A neutral O vacancy in YVO4 (space group I41/a) (O-rich) was studied in ML-DFT (r2SCAN), where its E_form equals 5.02 eV.

A neutral oxygen vacancy in Ba4In6O16Mo (space group I-43m, cubic) (O-rich limit) was studied in ML-r2SCAN+rVV10, where its E_form equals 3.06 eV.

A neutral O vacancy in PbRuO3 (space group Pnma) (O-rich) was studied in ML-DFT (r2SCAN), where its E_form equals 3.10 eV.

Within ML-DFT (r2SCAN), a neutral zinc vacancy in ZnCu2Zr3 (space group Cmmm, orthorhombic) (Zn-rich limit) is found to have an E_form of 1.92 eV.

A neutral oxygen vacancy in NiCrCaBaO6 (space group I4/m, tetragonal) (O-rich limit) was studied in ML-DFT (r2SCAN), where its E_form equals 1.87 eV.

A neutral selenium vacancy in Ga2LiAsSe2 (space group I-4m2, tetragonal) (Se-rich limit) was studied in ML-DFT (r2SCAN), where its E_form equals 3.43 eV.

Within ML-DFT (r2SCAN), a neutral platinum vacancy in Pt8Cu7Ti8Dy (space group C2/c, monoclinic) (Pt-rich limit) is found to have an E_form of 2.97 eV.

Within ML-DFT (r2SCAN), a neutral indium vacancy in In4AuY5 (space group P4/mmm, tetragonal) (In-rich limit) is found to have an E_form of 1.69 eV.

Within ML-DFT (r2SCAN), a neutral S vacancy in Be15PoS14 (space group P-3m1) (S-rich) is found to have an E_form of 4.60 eV.

A neutral rhenium vacancy in Re2ScC2 (space group P-3m1, trigonal) (Re-rich limit) was studied in ML-DFT (r2SCAN), where its E_form equals 2.23 eV.

Within ML-r2SCAN+U, a neutral O vacancy in La2Te2O7 (space group Pmm2) (O-rich) is found to have an E_form of 2.41 eV.

A neutral nitrogen vacancy in Ni4Fe2N (space group Cmmm, orthorhombic) (N-rich limit) was studied in ML-DFT (r2SCAN), where its E_form equals 0.65 eV.

A neutral oxygen vacancy in Ta6CaO16 (space group Amm2, orthorhombic) (O-rich limit) was studied in ML-DFT (r2SCAN), where its E_form equals 5.20 eV.

A neutral nitrogen vacancy in strontium cyanamide (SrCN2) (space group P4/nmm, tetragonal) (N-rich limit) was studied in ML-DFT (r2SCAN), where its E_form equals 3.46 eV.

Within ML-DFT (r2SCAN), a neutral oxygen vacancy in monocalcium aluminate (CaAl2O4) (space group Fd-3m, cubic) (O-rich limit) is found to have an E_form of 6.59 eV.

Within ML-DFT (r2SCAN), a neutral S vacancy in RbCaTaS4 (space group Pnma) (S-rich) is found to have an E_form of 3.98 eV.

A neutral indium vacancy in ordered Ga0.5In0.5P (space group R3m, rhombohedral) (In-rich limit) was studied in ML-DFT (r2SCAN), where its E_form equals 4.19 eV.

Within ML-DFT (r2SCAN), a neutral Rh vacancy in Ba3Rh (space group Pnma) (Rh-rich) is found to have an E_form of 0.65 eV.

Within ML-DFT (r2SCAN), a neutral tellurium vacancy in ScCr3Mg2Te8 (space group C2/m, monoclinic) (Te-rich limit) is found to have an E_form of 2.54 eV.

A neutral lanthanum vacancy in BiLaO2F2 (space group P-4m2, tetragonal) (La-rich limit) was studied in ML-DFT (r2SCAN), where its E_form equals 12.20 eV.

Within ML-hybrid DFT (HSE06), a neutral selenium vacancy in AlSi2Se (space group R-3m, rhombohedral) (Se-rich limit) is found to have an E_form of 3.80 eV.

Within ML-DFT (r2SCAN), a neutral aluminum vacancy in Al8O11 (space group Cc, monoclinic) (Al-rich limit) is found to have an E_form of 0.96 eV.

Within ML-r2SCAN+rVV10, a neutral vanadium vacancy in VPtSbS6 (space group C2/m, monoclinic) (V-rich limit) is found to have an E_form of 5.02 eV.

A neutral platinum vacancy in Ga3Pt4La2Ca (space group P-4m2, tetragonal) (Pt-rich limit) was studied in ML-DFT (r2SCAN), where its E_form equals 1.79 eV.